Estimates, from a fitted model

# ML-estimated electrical resistivity [μΩ cm]; ML-estimated microhardness [GPa]
CePtIn3.62Zn0.38: 41 3.05
Rh4Bi13Sr3: 140 1.89
Pd2Ti4O: 290 7.7
PNiSi: 71 9.1
SrNa: 21 0.277
Rh1.05Ir0.03Ge: 120 5.3
BaFeCoAs2: 120 4.51
HfYTaTiC4: 51 21.0
CuEuFe4P4: 150 7.4
Co4SnAs3: 90 7.3
Tb0.98Yb0.02: 130 0.494
Co3Ge2S2: 260 6.6
GaEu3Pr: 190 0.75
TaC2: 43 31.1
InZr2Te: 90 3.24
KNi2Te2: 210 1.52
Pb3Eu5Mn (space group P6_3/mcm, hexagonal): 270 1.40
Sn0.85Al0.15: 21 0.92
Sn2Cr3 (space group Pnma, orthorhombic): 240 3.31
GePd2: 28 2.94
La2Co2Al2N: 100 6.3
TiPtIn: 80 5.4
HfZrTiMoC5W: 110 22.5
AsIr (space group Cmcm): 110 7.4